Surrogate-model predictions

Crystal & Functional & Remark & Work of separation [J/m²] \\
\hline
Cu$_2$HgGeS$_4$(110) [I$\bar{4}$2m]/Cu$_2$SnS$_3$(010) [Cc] stack & surrogate r2SCAN+rVV10 & - & 1.39 \\
MgCN$_2$(01$\bar{1}$2) [R$\bar{3}$m]/LaCuOSe(101) [P4/nmm] stack & surrogate r2SCAN+rVV10 & - & 0.58 \\
Pd$_3$B(010) [Pnma]/Rb$_2$S(111) [Fm$\bar{3}$m] stack & surrogate r2SCAN+rVV10 & this method failed a lab check: work of separation & 1.05 \\
Ni$_3$N(0001) [P6$_3$22]/V$_3$S(110) [I$\bar{4}$2m] stack & surrogate r2SCAN+rVV10 & - & 3.95 \\
P-43m Cu3TaSe4(110) on F-43m YNiBi(110) & surrogate r2SCAN+rVV10 & - & 1.2 \\
Pca21 PtGeSe(010) on I-42d AgGaSe2(101) & surrogate r2SCAN+rVV10 & - & 0.66 \\
MoP$_2$(010) [Cmc2$_1$]/Be(0001) [P6$_3$/mmc] stack & surrogate r2SCAN+rVV10 & - & 1.73 \\
CaO(100) [Fm$\bar{3}$m]/GdTaO$_4$(010) [P2/c] stack & surrogate r2SCAN+rVV10 & - & 0.74 \\
Be(0001) [P6$_3$/mmc]/SrZnF$_4$(001) [I4$_1$/a] stack & surrogate r2SCAN+rVV10 & this method failed a lab check: work of separation & 0.72 \\
NaRhO$_2$(10$\bar{1}$4) [R$\bar{3}$m]/Cs$_2$P$_3$(001) [Fmmm] stack & surrogate r2SCAN+rVV10 & - & 0.28 \\
LaB$_6$(111) [Pm$\bar{3}$m]/InSe(0001) [R3m] stack & surrogate r2SCAN+rVV10 & this method failed a lab check: work of separation & 0.37 \\
TiAl$_3$(101) [I4/mmm]/BaAgP(0001) [P6$_3$/mmc] stack & surrogate r2SCAN+rVV10 & this method failed a lab check: work of separation & 0.93 \\
SrBi$_2$Ta$_2$O$_9$(100) [Cmc2$_1$]/InGaP$_2$(001) [P$\bar{4}$m2] [zincblende (100)] stack & surrogate r2SCAN+rVV10 & - & 1.44 \\
HfRu(110) [Pm$\bar{3}$m]/LaScO$_3$(100) [Pnma] stack & surrogate r2SCAN+rVV10 & this method failed a lab check: work of separation & 2.32 \\
NbGa$_3$(112) [I4/mmm]/TeO$_3$(01$\bar{1}$2) [R$\bar{3}$c] stack & surrogate r2SCAN+rVV10 & this method failed a lab check: work of separation & 3.51 \\
I41/amd ScVO4(100) on P-3m1 Pr2O3(01-11) & surrogate r2SCAN+rVV10 & - & 1.34 \\
Fm-3m Cu(100) on P21/m ZrSe3(101) & surrogate r2SCAN+rVV10 & this method failed a lab check: work of separation & 1.43 \\
HfGe$_2$(010) [Cmcm]/CuMnAs(100) [P4/nmm] stack & surrogate r2SCAN+rVV10 & - & 2.4 \\
Au(001)/Li$_2$O(111) (antifluorite structure) interface & surrogate r2SCAN+rVV10 & this method failed a lab check: a work of adhesion's change between two substrates & 0.76 \\
PdHg(101) [P4/mmm]/Lu(0001) [P6$_3$/mmc] stack & surrogate r2SCAN+rVV10 & - & 3.21 \\
TiRu(110) [Pm$\bar{3}$m]/HgCdTe$_2$(112) [P$\bar{4}$m2] [zincblende (110)] stack & surrogate r2SCAN+rVV10 & this method failed a lab check: work of separation & 2.02 \\
CoSn$_2$(101) [I4/mcm]/Sr$_2$Ru$_3$O$_{10}$(100) [C2/m] stack & surrogate r2SCAN+rVV10 & - & 1.29 \\
CuInS$_2$(110) [I$\bar{4}$2d]/ZnSiAs$_2$(110) [I$\bar{4}$2d] stack & surrogate r2SCAN+rVV10 & - & 1.51 \\
Co$_2$Al$_9$(001) [P2$_1$/c]/CoPt(001) [P4/mmm] stack & surrogate r2SCAN+rVV10 & - & 5.77 \\
TaN(11$\bar{2}$0) [P$\bar{6}$m2]/Y$_3$Ge$_5$(010) [Fdd2] stack & surrogate r2SCAN+rVV10 & - & 2.73 \\
V(100) [Im$\bar{3}$m]/ZrC(100) [Fm$\bar{3}$m] stack & surrogate r2SCAN+rVV10 & - & 3.45 \\
P4/mmm FePt(001) on Fm-3m PtSn2(111) & surrogate r2SCAN+rVV10 & - & 2.44 \\
MnGa(001) [P4/mmm]/Ti$_3$Al(0001) [P6$_3$/mmc] stack & surrogate r2SCAN+rVV10 & - & 3.96 \\
Al$_4$C$_3$(0001) [R$\bar{3}$m]/GaSb(111)A [F$\bar{4}$3m] stack & surrogate r2SCAN+rVV10 & - & 0.5 \\
V$_2$AlC(0001) [P6$_3$/mmc]/Ir$_2$Si(010) [Pnma] stack & surrogate r2SCAN+rVV10 & - & 5.79 \\
P-6m2 WC(10-10) on Fd-3m Bi2Ru2O7(100) & surrogate r2SCAN+rVV10 & - & 1.61 \\
IrO$_2$(100) [P4$_2$/mnm]/CaTiO$_3$(001) [Pnma] stack & surrogate r2SCAN+rVV10 & this method failed a lab check: work of separation & 2.43 \\